NdZn(110) (Pm-3m)/Ba2ZnO3(001) (C2/c) junction, fit 3 by ML-r2SCAN+rVV10 (remark: this method failed a lab check) => W_sep 1.24 J/m2
TiC(100) (Fm-3m)/Sb2Se3(100) (Pnma) junction by ML-r2SCAN+rVV10 (remark: this method failed a lab check) => W_sep 0.45 J/m2
TlBiS2(10-14) (R-3m)/BP(110) (F-43m) junction by ML-r2SCAN+rVV10 (remark: this method failed a lab check) => W_sep 0.87 J/m2
BaGeO3(001) (P212121)/Al4C3(0001) (R-3m) junction by ML-r2SCAN+rVV10 (remark: this method failed a lab check) => W_sep 0.74 J/m2
F-43m GaSb(100) on P4/nmm NdSF(001) by ML-r2SCAN+rVV10 (remark: this method failed a lab check) => W_sep 0.55 J/m2
TaBO4(110) (I41/amd)/CoGa3(001) (P42/mnm) junction by ML-r2SCAN+rVV10 (remark: this method failed a lab check) => W_sep 1.12 J/m2
CsBr(110) (Pm-3m)/CsN3(100) (I4/mcm) junction by ML-r2SCAN+rVV10 (remark: this method failed a lab check) => W_sep 0.35 J/m2
InGaP2(001) (P-4m2) [zincblende (100)]/Sb2Se3(100) (Pnma) junction by ML-r2SCAN+rVV10 (remark: this method failed a lab check) => W_sep 0.38 J/m2
NdZn(110) (Pm-3m)/RbErS2(10-14) (R-3m) junction by ML-r2SCAN+rVV10 (remark: this method failed a lab check) => W_sep 0.87 J/m2
Pd2B(101) (Pnnm)/GaAs(100) (F-43m) junction, fit 2 by ML-r2SCAN+rVV10 (remark: this method failed a lab check) => W_sep 1.95 J/m2
TiO2(101) (I41/amd)/AlF3(01-12) (R-3c) junction by ML-r2SCAN+rVV10 (remark: this method failed a lab check) => W_sep 1.01 J/m2
CaO2H2(0001) (P-3m1)/Cu2ZnGeS4(001) (I-42m) junction by ML-r2SCAN+rVV10 (remark: this method failed a lab check) => W_sep 0.56 J/m2
CsICl2(01-12) (R-3m)/KAuO2(011) (Pmmm) junction by ML-r2SCAN+rVV10 (remark: this method failed a lab check) => W_sep 0.31 J/m2
HfO2(100) (P42/nmc)/AlInP2(112) (P-4m2) [zincblende (110)] junction by ML-r2SCAN+rVV10 (remark: this method failed a lab check) => W_sep 1.39 J/m2
Ru(0001) (P63/mmc)/As2Te3(001) (C2/m) junction, fit 2 by ML-r2SCAN+rVV10 (remark: this method failed a lab check) => W_sep 2.43 J/m2
Sc2Te3(001) (Fddd)/Sr2SnS4(010) (Ama2) junction by ML-r2SCAN+rVV10 (remark: this method failed a lab check) => W_sep 0.70 J/m2